Approximate values from a learned model for possibly hypothetical materials

With ML-r²SCAN+rVV10, we obtain for tetragonal LaPuO2Br2 (#99) a bulk modulus of 55 GPa. With ML-r2SCAN, we obtain for monoclinic Sr3Au3Si (#12) a bulk modulus of 47.5 GPa.